Estimates, from a fitted model

For each compound: ML-estimated forbidden gap [electronvolts]; ML-estimated Debye temperature [K]
K2Ag3Nd3S7: 2.4 250
LuSe4W: 0.9 190
K2Gd2Ge3O10: 4.7 370
Cs3Ta2Ag3Se8: 2.2 120
Ba2Br7Yb: 3.4 150
K2TiTeO6: 2.9 570
LaYbTe3: 0.74 170
EuAg2GeSe4: 1.8 170
Cu3PS2.1Se1.9: 1.8 300
Co3Te2WO10: 2.9 340
Tl6SeCl4 (P4/mnc): 2.1 120
TbV2YbS8 (I41/amd): 1.3 270
NaAl3P2S10: 3.4 290
Cs2Sr2Sn2Hg2Se9: 2.1 150
BaAg3Nb2Se12: 1.2 180
Li5B2As3O13 (P21): 5.7 520
KSrPSe4: 2.8 180
Cs2ZnSn3S0.8Se7.2: 2.1 160
Al0.4B0.6Sb: 1.1 360
Sb2Se5: 1.3 170
NaRh0.93Fe0.07O2: 1.6 460
Al0.89Ga0.11As: 2.2 380
Rb4V2S11: 1.8 190
BeSnN2: 2.6 620